Learned estimates of DFT results for possibly hypothetical materials (not calculations).

Pt2Se5 in C2/c by ML-DFT-HSE06 → estimated band gap 0.0 eV
Cs3Cd2VSe6(001) surface in C2/c by ML-RPBE → adsorption energy of OH by RPBE 0.9 eV
Sr2Mg3Si3O11 in P-6 by ML-DFT-r2SCAN → bulk modulus 109 GPa
GaCrO3 in R-3c, (10-17) surface, from the bulk band edges by ML-DFT-HSE06 → ionization energy 7.5 eV
Al2B7C8N3 in Amm2 by ML-DFT-HSE06 → estimated band gap 1.1 eV
amorphous Fe59B33W8 by ML-DFT-r2SCAN (remark: a learned potential made the glass; the modulus is about 15% above a fully relaxed glass's) → Young's modulus 215 GPa
amorphous SiO2/HfO2 with an oxide layer of 50% Bi and 50% V by ML-DFT-r2SCAN (remark: a learned potential made the glass; this method failed a lab check; the HfO2 is largely crystalline) → threshold shift -0.46 V
Sr4Nb2O9 in P63/m, Nb and Sr on each other's sites, charge: 0 by ML-DFT-r2SCAN → energy to exchange two nearby atoms 3.7 eV
a-Se47In33S12Ge8 by ML-r²SCAN+rVV10 (remark: a learned potential made the glass) → formation energy -0.5 eV/atom
LaMg2(100) grown on CuGaSe2(110) by ML-r²SCAN+rVV10 (remark: this method failed a lab check) → work of separation 1.9 J/m²
ThSn in Cmcm, interchange of one Sn atom and one Th atom, charge: 0 by ML-DFT-r2SCAN → energy to exchange two nearby atoms 3.2 eV
solid solution of vanadium in tungsten at a temperature of 550 K by ML-DFT-r2SCAN → free energy of segregation to grain boundaries -0.2 eV
RbFrMg2As2 in P4mm by ML-r²SCAN+rVV10 → hole mass 0.8 m_e
Ge2SF5 in C2/m by ML-DFT-r2SCAN → mean electron mass 0.8 m_e
body-centered cubic Mo, Nb at infinite dilution by ML-DFT-r2SCAN → heat of solution from its element -0.5 eV
Ga0.5In0.5As–In0.4375Al0.5625P0.625Sb0.375 heterointerface, coherently strained to (110)-oriented Ge by ML-HSE06 + SOC (remark: this method failed a lab check) → hole barrier from the first layer into the second 0.0 eV
Ce3N4 in I-43d, H in an interstitial position by ML-DFT-HSE06 (remark: further charges may be stable) → transition level above valence band (+1/0) 1.8 eV
interface between a-Sc0.9Ir0.1O1.55 and 1L WS2 by ML-r²SCAN with hybrid band edges (remark: a learned potential made the glass; this method failed a lab check) → electron barrier 2.1 eV
a-La2O3-TiO2-Al2O3 (26.9 mol% La2O3 and 22.4 mol% Al2O3, balance TiO2) by ML-r²SCAN with HSE06's shift (remark: a learned potential made the glass; this method failed a lab check) → estimated Tauc gap 4.6 eV
FePdOS2 in C2/m by ML-DFT-r2SCAN → energy of formation -0.6 eV/atom
Na6Li6MgS7 in Pca21 by ML-r²SCAN+rVV10 → bulk modulus 39 GPa
Ac5Sb4F3 in P-1, at 300 K by ML-DFT-r2SCAN → isotopically pure lattice thermal conductivity 2.1 W/(m K)
amorphous Zr39Ti37Ca24 alloy by ML-DFT-r2SCAN (remark: a learned potential made the glass) → density 4.1 g/cm³
BaScAgTe3 in P21/c by ML-r²SCAN+rVV10 → mean lattice thermal conductivity with one isotope of each element at 300 K by the Boltzmann equation in r2SCAN 1.0 W/(m K)